Machine-learning estimates, not calculations

[ML-predicted r²SCAN+rVV10] PdCoO2(0001) deposited on tetragonal HfO2(101) (remark: this method failed a lab check: work of separation): work of interfacial separation = 2.27 J m⁻²
[ML-predicted r²SCAN+rVV10] monoclinic HfO2(11-1) deposited on BaHI(001): work of interfacial separation = 0.3 J m⁻²
[ML-predicted r²SCAN+rVV10] NbRu(101) deposited on Ag2F(10-10): work of interfacial separation = 2.88 J m⁻²
[ML-predicted r²SCAN+rVV10] Pt5Se4(001) deposited on RbNdSe2(10-14) (remark: this method failed a lab check: work of separation): work of interfacial separation = 0.71 J m⁻²